Estimates, from a fitted model

# ML-estimated compression modulus [gigapascals]; ML-estimated nanoindentation hardness [GPa]; ML-estimated thermal conductivity [W/(m K)]
Li2 O5 Ti1 Zn2 = 100 6.1 2.97
Al2 Co3 Mn3 O12 (Ia3̄d, #230) = 190 14 4.18
Ca1 N7 Si4 Y1 = 180 18 5.6
Ga2SrSe4 = 35 2.2 1.43
K3 S3 Se6 Tm5 = 44 2.2 2.03
Bi1 Sr1 = 33 1.1 6.3
ZrP4O12 = 42 6.6 3.52
Nb4 Te1 = 160 5.3 12.4